| formula | space group | method | DOS(E_F) [per eV per atom] |
|---|---|---|---|
| Pu6SnAs2Se3 | C2/m | ML-r2SCAN | 0.65 |
| Nb-Ni-Pt compound NbNi5Pt6 | Cmmm | ML-r2SCAN | 0.8 |
| Ba2Au3Ge4In | P-4m2 | ML-r2SCAN | 0.33 |
| LaNb2Cr2Si2Ni9Ag | P4/mmm | ML-r2SCAN | 0.56 |
| Y-Mg-Ni compound Y9Mg5Ni4 | P4/mmm | ML-r2SCAN | 0.8 |
| YNiZn2 | Cmcm | ML-r2SCAN | 0.54 |
| barium silver phosphide (BaAg2P) | Cm | ML-r2SCAN | 0.38 |
| calcium iridium zinc arsenide (CaIrZnAs) | C2/m | ML-r2SCAN | 0.38 |
| calcium silver carbide (Ca6Ag2C) | P2_1/c | ML-r2SCAN | 0.59 |
| yttrium aluminum telluride (Y6Al3Te14) | P3 | ML-r2SCAN | 0.24 |
| Hf5Te2As2 | Cmce | ML-r2SCAN | 0.33 |
| La5Ga2P2 | Cmce | ML-r2SCAN | 0.71 |
| Ca-Co-Ga compound CaCo4Ga8 | I4/mmm | ML-r2SCAN | 0.43 |
| zirconium ruthenium carbide (ZrRu3C) | Pm-3m | ML-r2SCAN | 0.27 |
| magnesium indium antimonide (Mg2InSb) | P6_3/mmc | ML-r2SCAN | 0.26 |
| Au-Pd-Ga compound Au12PdGa3 | Pmmm | ML-r2SCAN | 0.33 |
| Y-Ag-Zn compound Y6AgZn5 | Cmmm | ML-r2SCAN | 0.8 |
| Sr-Zn-Sn-Ag compound Sr2Zn4Sn3Ag | P-4m2 | ML-r2SCAN | 0.28 |
| Sc4ZrN5 | C2/m | ML-r2SCAN | 0.14 |
| hafnium copper silicide (Hf3Cu4Si4) | Immm | ML-r2SCAN | 0.39 |
| Ti4CoNiSc2 | Pm | ML-r2SCAN | 0.8 |
| Zr-Nb-Cu-W compound ZrNb5Cu5W | C2/m | ML-r2SCAN | 0.7 |
| Y2Zr2Sc3TcN8 | P2/m | ML-r2SCAN | 0.19 |
| ZrGa3Al2 | Cmmm | ML-r2SCAN | 0.40 |
| CaPd6In6 | Immm | ML-r2SCAN | 0.47 |
| Ac6In3O | Cmc21 | ML-r2SCAN | 0.65 |
| Ti4InC2 | Cmcm | ML-r2SCAN | 0.49 |
| La-Cu-In compound La2Cu2In | Cmmm | ML-r2SCAN | 0.8 |
| Ca5Rh2 | C2/c | ML-r2SCAN | 0.47 |
| Ti2Rh21Ta6 | Fm-3m | ML-r2SCAN | 0.48 |
| Sr2RhPtAl4 | I4mm | ML-r2SCAN | 0.46 |
| Nd-Pt-Al compound NdPtAl | Pnma | ML-r2SCAN | 0.52 |